Surrogate-model predictions

crystal, space group, case, functional, remark, result
ZrO2, P2_1/c, "interstitial vanadium diffusion, monoclinic, q=+5", ML-r²SCAN, -, migration barrier 1.94 eV
HfO2, Pca21, As on O's site next to interstitial Be, estimated HSE, shallow levels aren't counted, transition level above valence band (+5/+3) 1.73 eV
ceria (CeO2), Fm-3m, Nb on Ce's site next to interstitial Cu, ML-HSE, shallow levels aren't counted, transition level above valence band (+4/+3) 0.37 eV
ZnGaInO4, P2/m, "defect pair of a Re-on-In substitution and an O vacancy (Re(In)–V(O)), an ordered alloy", ML-estimated HSE, -, binding energy (positive if they attract) (Re_In(+1) + v_O(+2) → Re_In–v_O(+3)) -0.32 eV
Sc2O3, Ia-3, "vacancy-assisted diffusion of substitutional Ta on Sc sites, bixbyite, q=-1", ML-estimated r²SCAN, -, migration barrier 3.48 eV
zinc-blende InP, F-43m, defect pair of a Si-on-In substitution and a Sr-on-In substitution (Si(In)–Sr(In)), ML-estimated HSE, -, binding energy (positive if they attract) (between neutral defects) 1.86 eV
rhombohedral AlLaO3, R-3c, defect pair of a Ge-on-Al substitution and a W-on-La substitution (Ge(Al)–W(La)), surrogate HSE, -, binding energy (positive if they attract) (Ge_Al(+1) + W_La(+1) → Ge_Al–W_La(+2)) 0.01 eV
diamond cubic Si, Fd-3m, Ag on Si's site next to a vacancy of Si, ML-estimated HSE, -, binding energy (positive if they attract) (Fermi level at mid-gap) 3.18 eV
α-GaN, -, defect pair of a Ga vacancy and the Ni interstitial (V(Ga)–Ni(i)), surrogate HSE, -, binding energy (positive if they attract) (Fermi level at the conduction band's bottom) 2.32 eV
low quartz (SiO2), -, defect pair of a Ga-on-Si substitution and a Na-on-Si substitution (Ga(Si)–Na(Si)), ML-estimated HSE, -, binding energy (positive if they attract) (between neutral defects) 2.12 eV
diamond-cubic Ge, -, defect pair of the Co interstitial and the Cr interstitial (Co(i)–Cr(i)), ML-predicted HSE, shallow levels aren't counted, transition level above valence band (+2/+1) 0.31 eV
4H-SiC, -, defect pair of an Al-on-C substitution and a Cl-on-C substitution (Al(C)–Cl(C)), ML-estimated HSE, -, binding energy (positive if they attract) (Al_C(-1) + Cl_C(0) → Al_C–Cl_C(-1)) 0.47 eV
ZrSiO4, I4_1/amd, "Br(i) diffusion, zircon-type, q=+1", ML-predicted HSE, -, migration barrier 0.29 eV
h-BN, P63/mmc, Hf on B's site next to a vacancy of N, surrogate HSE, shallow levels aren't counted, transition level above valence band (+2/+1) 1.18 eV
cassiterite (SnO2), -, defect pair of an As-on-Sn substitution and a Mo-on-Sn substitution (As(Sn)–Mo(Sn)), ML-predicted HSE, -, binding energy (positive if they attract) (between neutral defects) 0.53 eV
2H-MoS2, P63/mmc, Si on Mo's site next to Sr on Mo's site, surrogate HSE, shallow levels aren't counted, transition level below conduction band (0/-1) 1.03 eV